Surrogate-model predictions

compound; space group; case; theory; remark; result
monoclinic HfO2; P21/c; extra, interstitial nitrogen atom beside substitutional beryllium on the hafnium sublattice; ML-HSE06; -; binding energy (attraction positive) for Be_Hf(-2) + N_i(+2) → Be_Hf–N_i(0) 3.09 eV
4H-SiC; -; Sc_Si-Li_i complex; ML-estimated HSE06; shallow levels aren't counted; +1/0 thermodynamic level (from VBM) 0.12 eV
wurtzite AlN; P63mc; O substituting for N paired with Zr in place of one Al atom; ML-HSE06; -; pair binding energy (O_N(-1) + Zr_Al(-1) → O_N–Zr_Al(-2)) 1.5 eV
silicon; -; Na occupying one Si site and substitutional Ga on the Si site on neighbouring sites; ML-HSE06; -; binding energy (positive if they attract) (Fermi level at the conduction band's bottom) 0.2 eV
α-Al2O3; -; Li on Al's site next to Mg on Al's site; ML-estimated HSE06; shallow levels aren't counted; location of ε(+1/0) above the valence band edge 0.67 eV